Estimates, from a fitted model

Table. ML-estimated average atomic volume [Å³ per atom].
Cu3InI3F6, 19.76
potassium barium rhenium oxide KBa2ReO6, 15.86
Er6CdAg7Mn2Ge4, 20.2
K3As4Cu, 29.0
LiBi2Sc4, 23.3
cesium platinum oxide CsPt2O3, 19.27
Si3Au3Sn2As6, 21.6
barium hafnium cadmium sulfide Ba6HfCd6S14, 25.7